Zr(HPO3)2 (zirconium phosphite) (P-3); ML-r²SCAN+rVV10 shifted to the HSE06 gap; onset of direct absorption at 1 per μm 6.58 eV
Sr2ScInS5 (Cmc2_1); ML-r²SCAN+rVV10 and r²SCAN; elastic constant (C11) 114 GPa
R3m InSe(0001)/Pbam PbZrO3(001); ML-r²SCAN+rVV10; interface dipole -0.15 eV
KLiCuTaS4 (Ama2); ML-DD-r²SCANH with spin-orbit coupling; excess of the least direct gap over the band gap by DD-r2SCANH 0.047 eV
Zn3BeTe4 (I-42m), (110) surface, from the bulk band edges; ML-r2SCAN meta-GGA; electron affinity 3.03 eV
CdSiSbP (I212121); ML-r2SCAN meta-GGA; Young's modulus 81 GPa
TiCo2Pd2 (I4/mmm); ML-r2SCAN meta-GGA; resistivity times mean free path along worst axis 24.8 ×10⁻¹⁶ Ω m²
NaPO3YH3 (P6_3), N_O center; ML-r²SCAN with HSE06 band edges (remark: further charges may be stable); transition level below conduction band (0/-1) 3.95 eV
Sr2ZrBiRhO7 (Cmc2_1), V_O× center, μ_O at the O-rich limit; ML-r2SCAN meta-GGA; unrelaxed formation energy 4.41 eV
Ga2Al2La2O9 (P2_1); ML-r2SCAN meta-GGA; electron polaron mass 0.79 m_e
Ti4N2InAs (P-6m2); ML-r2SCAN meta-GGA; mean sound speed 4.49 km/s
Mg2TaN3 (Cmc21); ML-HSE06, of the electrons alone, at long wavelengths; refractive index 2.16
Sr3Al2GeO9 (C2); ML-r²SCAN+U and HSE06; electronic polarisability 19.0 Å³ per formula unit
C16H22O10Ra2 (P-1); ML-r²SCAN+rVV10; predicted least direct gap with spin-orbit coupling 4.58 eV
La4CrS3 (Pm-3m); ML-r²SCAN+rVV10; reflectance (633 nm) 42.3 %
RbLiO (Cmce); ML-r²SCAN+rVV10 shifted to the HSE06 gap; refractive index at 589 nm 1.77
Sc6Ni18Ga11 (Immm); ML-r2SCAN meta-GGA; cohesive energy 4.52 eV/atom
Sn2MoO4 (Pbcn); ML-r²SCAN+rVV10; Young's modulus 73 GPa
BeGaSiN3 (P-1), T/K = 300; ML-r2SCAN meta-GGA; frequency below which heat is carried (50%) 103 cm-1
Ni2LaAlS5 (P-3m1); ML-r²SCAN+rVV10; magnetisation 0.001 T
Nb3SiO6F6 (Im-3m); ML-r2SCAN meta-GGA; density 3.74 g/cm³
Si3N4 (silicon nitride) (P6_3/m), Al_Si center; ML-r²SCAN with HSE06 band edges (remark: further charges may be stable); transition level below conduction band (0/-1) 5.17 eV
BrGe4 (P4/mmm); ML-r²SCAN+rVV10; sunlight absorbed by an opaque piece 59.2 %
CsZn4Sb3O12 (R3); ML-r2SCAN meta-GGA; ionic permittivity 6.3